# Values estimated by a neural network for possibly hypothetical materials (not simulated directly)

crystal	theory	remark	E_form [eV per atom]
amorphous Ga27Si14S59	ML-r2SCAN+D3	a learned potential made the glass	-0.6
a-Ga0.23Ge0.13Se0.64	ML-r2SCAN+D3	a learned potential made the glass	-0.4